# ML estimates for materials that may not exist (not calculations)

Calculations on NiRh7 (Fm-3m) with ML-DFT (PBEsol) yield a ρ(300 K) of 6 μΩ·cm. Calculations on HfTa3Se4 (Pm-3m) with ML-DFT (PBEsol) yield a ρ(300 K) of 48 μΩ·cm. Calculations on YScGe2Pt3 (P-3m1) with ML-DFT (r2SCAN) yield a ρ(300 K) of 28 μΩ·cm. Calculations on Sc4SiTe3 (R-3m) with ML-DFT (r2SCAN) yield a ρ(300 K) of 44 μΩ·cm. Calculations on CaPd2Pt3 (P6/mmm) with ML-PBEsol + spin-orbit coupling yield a ρ(300 K) of 21 μΩ·cm. Calculations on Y12TaZnRh2 (P-1) with ML-DFT (r2SCAN) yield a ρ(300 K) of 221 μΩ·cm. With ML-PBEsol + spin-orbit coupling, we obtain for PdCuSi2 (P4/nmm) a ρ(300 K) of 15 μΩ·cm. Calculations on LaRuB (P4/nmm) with ML-DFT (r2SCAN) yield a ρ(300 K) of 51 μΩ·cm. With ML-DFT (r2SCAN), we obtain for LaPd4Si (Cmmm) a ρ(300 K) of 23 μΩ·cm. Calculations on NdB12 (Fm-3m) with ML-DFT (r2SCAN) yield a ρ(300 K) of 9 μΩ·cm. Calculations on Pd5MgP (P4/mmm) with ML-DFT (r2SCAN) yield a ρ(300 K) of 10 μΩ·cm. Calculations on Sn2BTe (P63/mmc) with ML-DFT (r2SCAN) yield a ρ(300 K) of 24 μΩ·cm. With ML-DFT (r2SCAN), we obtain for BaCa8Si8Pd7 (Pnma) a ρ(300 K) of 69 μΩ·cm. With ML-DFT (r2SCAN), we obtain for Sc3TiP4 (Pm-3m) a ρ(300 K) of 19 μΩ·cm. Calculations on CsZrGa3Hg2Mo (Cm) with ML-DFT (r2SCAN) yield a ρ(300 K) of 74 μΩ·cm. Calculations on ZrMgZn (P63/mmc) with ML-DFT (r2SCAN) yield a ρ(300 K) of 33 μΩ·cm. Calculations on ordered Hf0.25Ti0.75As (Pm-3m) with ML-DFT (r2SCAN) yield a ρ(300 K) of 34 μΩ·cm. With ML-DFT (r2SCAN), we obtain for Ti3VC4 (Cmmm) a ρ(300 K) of 24 μΩ·cm. Calculations on Mo4Al3Si (R3) with ML-DFT (r2SCAN) yield a ρ(300 K) of 55 μΩ·cm. With ML-DFT (r2SCAN), we obtain for Hf2Nb2C3 (R-3m) a ρ(300 K) of 19 μΩ·cm. Calculations on Si6PtAu2 (Fmmm) with ML-DFT (PBEsol) yield a ρ(300 K) of 28 μΩ·cm. Calculations on Sc2GeGa3Al9Si (Pmmm) with ML-DFT (r2SCAN) yield a ρ(300 K) of 13 μΩ·cm. Calculations on TaNb2B3N3 (I-4) with ML-DFT (r2SCAN) yield a ρ(300 K) of 28 μΩ·cm. With ML-PBEsol + spin-orbit coupling, we obtain for SrCaNiGa (R3m) a ρ(300 K) of 30 μΩ·cm.